Rough figures, taken from calculations and perturbed at random

formula	system	theory	remark	neutral-state association energy [eV]
monoclinic HfO2	Lu on the Hf site next to a F interstitial	approximate HSE06	Lu_Hf–F_i(0) can rearrange into a lower defect; the host may rearrange around Lu_Hf–F_i(0); Lu_Hf–F_i can rearrange into a lower defect; the host may rearrange around F_i(0); F_i can rearrange into a lower defect	0.9